- Zr4Ir5Sb5 (space group I-4): ML-r²SCAN piezoelectric coefficient d_33 maximized over crystal orientation 1.6 pC/N
- rhombohedral LaSc₃(RhO₃)₄ (space group No. 155): ML-r²SCAN piezoelectric coefficient d_33 maximized over crystal orientation 4.3 pC/N
- tetragonal CaAg₂Se₃O₁₀ (space group No. 121): ML-r²SCAN piezoelectric coefficient d_33 maximized over crystal orientation 9.8 pC/N
- InAl7As8 (space group R3c): ML-r²SCAN piezoelectric coefficient d_33 maximized over crystal orientation 0.9 pC/N